- monoclinic ordered As₀.₅P₁.₅Al in Cc, interchange of one Al atom and one As atom, charge: 0: ML-r²SCAN energy to exchange two nearby atoms 2.10 eV
- amorphous Sn54In29Ga17 oxide: ML-r²SCAN (remark: a learned potential made the glass) static dielectric constant 14.7